Output of a DFT surrogate for real and hypothetical materials (not simulated directly)

- P63/mmc Zr(0001) on R3c LiNbO3(11-20): ML-r2SCAN+rVV10 with HSE06 band edges (remark: this method failed a lab check) electron barrier 0.53 eV
- Pm-3m TiIr3(100) on Pmn21 AgCd2GaS4(100): ML-r2SCAN+rVV10 with HSE06 band edges (remark: this method failed a lab check) electron barrier 0.45 eV
- Im-3m K(100) on Pnma BeAl2O4(100): ML-r2SCAN+rVV10 with HSE06 band edges (remark: this method failed a lab check) electron barrier 3.73 eV
- P-3m1 Co2AlSi2(0001) on Fd-3m MgAl2O4(110): ML-r2SCAN+rVV10 with HSE06 band edges (remark: this method failed a lab check) electron barrier 2.97 eV
- Pm-3m TbMg(110) on Fm-3m HfO2(110), fit 3: ML-r2SCAN+rVV10 with HSE06 band edges (remark: this method failed a lab check; 4f levels left out) electron barrier 0.82 eV
- Pm-3m ScAl3(111) on Pnma Sb2S3(100): ML-r2SCAN+rVV10 with HSE06 band edges (remark: this method failed a lab check) electron barrier 0.53 eV
- Fm-3m TiN(100)/P4/nmm SrTiN$_2$(001) interface: ML-r2SCAN+rVV10 with HSE06 band edges (remark: this method failed a lab check) electron barrier 0.06 eV
- Fd-3m LuRh$_2$(110)/R-3m AgInO$_2$(01-12) interface: ML-r2SCAN+rVV10 with HSE06 band edges (remark: this method failed a lab check) electron barrier -0.14 eV
- Fm-3m Ag(111)/P2$_1$/c La$_2$SiO$_5$(10-1) interface: ML-r2SCAN+rVV10 with HSE06 band edges (remark: this method failed a lab check) electron barrier 2.83 eV
- Fm-3m NdTe(100)/I4/mcm KInTe$_2$(100) interface: ML-r2SCAN+rVV10 with HSE06 band edges (remark: this method failed a lab check; 4f levels left out) electron barrier -0.08 eV
- Fm-3m HoAs(100)/Fm-3m PbF$_2$(110) interface: ML-r2SCAN+rVV10 with HSE06 band edges (remark: this method failed a lab check; 4f levels left out) electron barrier 1.03 eV
- P4/nmm CuMnAs(001)/F-43m CdSe(110) interface: ML-r2SCAN+rVV10 with HSE06 band edges (remark: this method failed a lab check) electron barrier -0.20 eV